Rh(111)/CaMoO4(001) was studied in ML-r2SCAN+rVV10 with HSE06 band edges, where its electron Schottky barrier equals 0.9 eV.

Within ML-r2SCAN+rVV10 with HSE06 band edges, Cu3Au(111)/KBr(001) is found to have an electron Schottky barrier of 2.6 eV.

Within ML-r2SCAN+rVV10 with HSE06 band edges, Al3Sc(111)/BaO(110) is found to have an electron Schottky barrier of 0.1 eV.

Fe(110)/BaF2(111) was studied in ML-r2SCAN+rVV10 with HSE06 band edges, where its electron Schottky barrier equals 2.9 eV.

Pd(111) on Sr-ended SrHfO3(101) (orthorhombic perovskite structure) was studied in ML-r2SCAN+rVV10 with HSE06 band edges, where its electron Schottky barrier equals 3.3 eV.

CuZn(110)/anatase-type TiO2(101) was studied in ML-r2SCAN+rVV10 with HSE06 band edges, where its electron Schottky barrier equals 0.2 eV.

Cu(001) on SrMoO4(001) (scheelite structure) was studied in ML-r2SCAN+rVV10 with HSE06 band edges, where its electron Schottky barrier equals 0.8 eV.

Ga(010) on HfO2(111) (baddeleyite structure) was studied in ML-r2SCAN+rVV10 with HSE06 band edges, where its electron Schottky barrier equals 1.7 eV.

Ca(111)/MgAl2O4(001) was studied in ML-r2SCAN+rVV10 with HSE06 band edges, where its electron Schottky barrier equals 1.7 eV.

Within ML-r2SCAN+rVV10 with HSE06 band edges, TiAl(101) on SrMoO4(001) (scheelite structure) is found to have an electron Schottky barrier of 0.6 eV.

Within ML-r2SCAN+rVV10 with HSE06 band edges, TiAl(101)/MgTiO3(10−14) is found to have an electron Schottky barrier of 0.8 eV.

TiAl(101)/BaO-terminated BaZrO3(001) was studied in ML-r2SCAN+rVV10 with HSE06 band edges, where its electron Schottky barrier equals 0.7 eV.

Cu(111)/BeO(11−20) was studied in ML-r2SCAN+rVV10 with HSE06 band edges, where its electron Schottky barrier equals 5.2 eV.

Within ML-r2SCAN+rVV10 with HSE06 band edges, Bi(0001)/baddeleyite-type ZrO2(111) is found to have an electron Schottky barrier of 1.4 eV.

Cu(001) on LiGaO2(010) (β-NaFeO2 structure) was studied in ML-r2SCAN+rVV10 with HSE06 band edges, where its electron Schottky barrier equals 1.7 eV.

Within ML-r2SCAN+rVV10 with HSE06 band edges, Cu(001)/ZnAl2O4(001) is found to have an electron Schottky barrier of 2.4 eV.

Cu(111)/BaWO4(101) was studied in ML-r2SCAN+rVV10 with HSE06 band edges, where its electron Schottky barrier equals 3.0 eV.

Sn(100)/HfGeO4(001) was studied in ML-r2SCAN+rVV10 with HSE06 band edges, where its electron Schottky barrier equals 1.6 eV.

Within ML-r2SCAN+rVV10 with HSE06 band edges, TiN(001)/baddeleyite-type HfO2(−111) is found to have an electron Schottky barrier of 1.3 eV.

Within ML-r2SCAN+rVV10 with HSE06 band edges, Zr(0001)/rutile-type TiO2(101) is found to have an electron Schottky barrier of 0.4 eV.

In(101)/KCl(001) was studied in ML-r2SCAN+rVV10 with HSE06 band edges, where its electron Schottky barrier equals 2.7 eV.

La(111)/NaF(110) was studied in ML-r2SCAN+rVV10 with HSE06 band edges, where its electron Schottky barrier equals 1.6 eV.

Within ML-r2SCAN+rVV10 with HSE06 band edges, Cu(111)/Sr-terminated SrSnO3(010) is found to have an electron Schottky barrier of 0.6 eV.

Within ML-r2SCAN+rVV10 with HSE06 band edges, Ag(111)/rutile-type GeO2(100) is found to have an electron Schottky barrier of -0.3 eV.